Approximate values: calculated results with some random noise added.

The hole barrier from the lower sheet into the upper that approximate r2SCAN+rVV10 with HSE06 band edges assigns to CF on WS2 (remark: this method failed a lab check: barrier for holes) is about 3.06 eV.
Within the approximate r2SCAN+rVV10 with HSE06 band edges approximation, the hole barrier from the lower sheet into the upper for a ZrS2/PtSeTe heterobilayer (remark: unreliable, as it has next to no gap; this method failed a lab check: barrier for holes) takes the value 1.79 eV.
With the approximate r2SCAN+rVV10 with HSE06 band edges functional, the hole barrier from the lower sheet into the upper for a LaOCl/MoTe2 heterobilayer (remark: this method failed a lab check: barrier for holes) works out to about 2.9 eV.
Turning to a HfS2/In2Se3-up heterobilayer (remark: this method failed a lab check: barrier for holes), the approximate r2SCAN+rVV10 with HSE06 band edges hole barrier from the lower sheet into the upper amounts to about 0.5 eV.
What does approximate r2SCAN+rVV10 with HSE06 band edges give for the hole barrier from the lower sheet into the upper of a MoSeS/BiTeCl heterobilayer (remark: this method failed a lab check: barrier for holes)? about -0.57 eV.
For a system consisting of a Bi2Te2S/phosphorene heterobilayer (remark: this method failed a lab check: barrier for holes), the approximate r2SCAN+rVV10 with HSE06 band edges hole barrier from the lower sheet into the upper is 0.33 eV.
Note on InOBr on ZrSeS (remark: this method failed a lab check: barrier for holes): hole barrier from the lower sheet into the upper with approximate r2SCAN+rVV10 with HSE06 band edges is 1.7 eV.
